Formula, Space group, Theory, Remark, Result
largely disordered TlW on amorphous HfO2 with 7 O/nm² between them, -, ML-DFT (r2SCAN), a learned potential made the glass, unrelaxed work of separation 2.22 J/m²
YBi3O6, R-3, ML-hybrid DFT (HSE06), -, predicted band gap 3.53 eV